Estimates, from a fitted model

Columns: ML-estimated band gap [eV]; ML-estimated elastic modulus E [gigapascals]; ML-estimated Debye θ [kelvins]; ML-estimated bulk modulus B [GPa]; ML-estimated fusion temperature [K]
Mg5Fe3O9F is 2.57 204 643 162 1838
Sm2SeS2 is 2.55 86 268 69 1925
Ga0.6Al1.4Te3 is 1.44 40.7 199 29.7 1107
SiC0.94O0.06 is 2.79 396 1051 209 2598
MgFe3SnP5 is 0.22 208 520 127 1312
Bi0.95Sb0.05TeBr is 0.61 27.5 135 22.5 771
Sr2YSbRuO8 is 1.65 177 455 140 1887
TmPSe4 is 1.88 41.3 192 34.1 1172
CdBrCl is 5.03 27.5 163 21.9 816
Na5Ga3SnS9 is 2.88 35.7 252 30.2 1040
SrZnC2O6 is 5.78 96 438 86 1263
SiSe0.2O1.8 is 6.02 75 475 43.3 1328
ZnH2C2N4 is 4.57 27.0 294 21.8 589
ZnLi2SnO4 is 4.00 121 472 98 1640
AgErSiS4 is 2.95 64 264 57 1315
LiCa2Al0.97Sn0.03C4N8 is 4.41 76 462 72 1259
Ho2MnNiSe6 is 0.61 74 222 60 1340
LiAsBi3O4F7 is 3.99 67 261 56 917
Li2MnSi2O6 is 5.60 112 587 88 1378
Cd4Bi2I3 is 1.54 26.4 118 23.5 653
YH3NCl3 is 5.78 27.2 260 22.0 663
Gd7Cl12 is 1.19 41.9 212 33.4 1164
K2Pt3S4 is 1.85 24.2 143 26.0 1163
Ag2RbS3Sb is 2.14 24.6 154 21.5 791
Pnma SnZr0.32Ti0.68Se3 is 0.69 45.2 199 32.1 1131
Ho0.95Nd0.05NbO4 is 4.89 167 429 175 2061
FePO is 0.51 349 767 177 1529
P21/c YCu0.1Ag0.9Te4Ge is 0.56 40.1 172 32.2 1029
R-3m HoTlTe2 is 1.00 50 158 33.3 1499
RbHfTlTe3 is 0.88 31.1 127 20.1 1178
Rb4Te4Ge is 1.74 16.3 125 12.8 900
SrScAsO is 1.54 104 330 73 1958